Surrogate-model predictions

- Pm-3m TbHg(100) on P63/mmc NiSb(10-10): ML-estimated r2SCAN+rVV10 work of separation W_sep 2.7 J/m^2
- Pm-3m Ti3AlC(110) on top of Pnma LaYO3(001): ML-estimated r2SCAN+rVV10 (remark: this method failed a lab check: work of separation) work of separation W_sep 2.4 J/m^2
- I4/mmm In(001) on top of F-43m LiZnN(110): ML-estimated r2SCAN+rVV10 (remark: this method failed a lab check: work of separation) work of separation W_sep 1 J/m^2
- Fd-3m NdPt2(100) on top of Pnma Cs2S(100): ML-estimated r2SCAN+rVV10 (remark: this method failed a lab check: work of separation) work of separation W_sep 0.9 J/m^2
- I4/mcm KInTe2(211) on Fm-3m KCl(100): ML-estimated r2SCAN+rVV10 work of separation W_sep 0.2 J/m^2
- Pm-3m YbIn(100) on Fm-3m SrS(100): ML-estimated r2SCAN+rVV10 (remark: this method failed a lab check: work of separation) work of separation W_sep 0.7 J/m^2
- In(101) bonded to N-ended MoN(11−20): ML-estimated r2SCAN+rVV10 (remark: this method has passed no lab check, and failed one on pairs that react) work of separation W_sep 0.9 J/m^2
- P4/nmm WO3(001) on top of P4/nmm TmOI(001): ML-estimated r2SCAN+rVV10 work of separation W_sep 0.2 J/m^2
- Fm-3m YH2(111) on top of Fd-3m LaRu2(111): ML-estimated r2SCAN+rVV10 work of separation W_sep 1.5 J/m^2
- P63/mmc Ti2InN(0001) on top of Fd-3m YRh2(111): ML-estimated r2SCAN+rVV10 work of separation W_sep 3.7 J/m^2
- Im-3m W(110) on top of P-3m1 SrMg2Bi2(0001): ML-estimated r2SCAN+rVV10 (remark: this method failed a lab check: work of separation) work of separation W_sep 1.9 J/m^2
- Ir(001) bonded to corundum-type In2O3(11−20): ML-estimated r2SCAN+rVV10 (remark: this method failed a lab check: a work of adhesion's change between two substrates) work of separation W_sep 2.1 J/m^2
- Cmcm VB(010) on top of I4/mcm Zr2Si(001): ML-estimated r2SCAN+rVV10 work of separation W_sep 4.9 J/m^2
- I4/mmm TiH2(112) on Fm-3m Ag(110): ML-estimated r2SCAN+rVV10 work of separation W_sep 1.7 J/m^2
- R-3m PtCoO2(0001) on P4/mmm CoPt(001): ML-estimated r2SCAN+rVV10 work of separation W_sep 5.5 J/m^2
- I41md NbAs(103) on top of Pnnm Zr2Se(100): ML-estimated r2SCAN+rVV10 work of separation W_sep 2.1 J/m^2
- I4/m Ta4N5(001) on top of I4/mmm Ca4Sb2O(001): ML-estimated r2SCAN+rVV10 (remark: this method failed a lab check: work of separation) work of separation W_sep 1.7 J/m^2
- Pnma FeB(210) on Fm-3m MgS(100): ML-estimated r2SCAN+rVV10 (remark: this method failed a lab check: work of separation) work of separation W_sep 0.7 J/m^2
- P21/m ZrS3(001) on top of P4/mbm RbAlF4(001): ML-estimated r2SCAN+rVV10 work of separation W_sep 0.1 J/m^2
- Fm-3m TiC(100) on top of P21/m Ir4Si5(001): ML-estimated r2SCAN+rVV10 work of separation W_sep 3 J/m^2
- Pm-3m FeNi3(110) on top of Cmc21 K2S3(100): ML-estimated r2SCAN+rVV10 (remark: this method failed a lab check: work of separation) work of separation W_sep 2 J/m^2
- I4/mcm CuAl2(110) on top of R-3m Sb(01-15): ML-estimated r2SCAN+rVV10 work of separation W_sep 1.1 J/m^2
- I41md TaAs(103) on top of Cmcm VB(111): ML-estimated r2SCAN+rVV10 work of separation W_sep 2.8 J/m^2
- Pm-3m LaMg(110) on top of P21/c NdS2(100): ML-estimated r2SCAN+rVV10 (remark: this method failed a lab check: work of separation) work of separation W_sep 1.6 J/m^2
- R-3 CaMgC2O6(10-14) on top of Cmcm InPO4(010): ML-estimated r2SCAN+rVV10 work of separation W_sep 0.7 J/m^2
- F-43m CuCl(100) on P43212 SiO2(001): ML-estimated r2SCAN+rVV10 work of separation W_sep 2 J/m^2
- Pnma PdSi(111) on P63/mmc Lu(10-11): ML-estimated r2SCAN+rVV10 work of separation W_sep 3.9 J/m^2
- R-3m Bi3Se4(0001) on top of Pnma PtSi(100): ML-estimated r2SCAN+rVV10 work of separation W_sep 1 J/m^2
- I41/amd Sn(110) on top of R3m MoS2(0001): ML-estimated r2SCAN+rVV10 (remark: this method failed a lab check: work of separation) work of separation W_sep 0.4 J/m^2
- Pm-3m LaMg(100) on P63/mcm Hf5Ge3(0001): ML-estimated r2SCAN+rVV10 work of separation W_sep 2.3 J/m^2
- Hf(0001) bonded to SrMoO4(001): ML-estimated r2SCAN+rVV10 (remark: this method failed a lab check: a work of adhesion's change between two substrates) work of separation W_sep 2.3 J/m^2
- P6222 CrSi2(10-10) on top of I4/mmm Ca4P2O(001): ML-estimated r2SCAN+rVV10 work of separation W_sep 1.6 J/m^2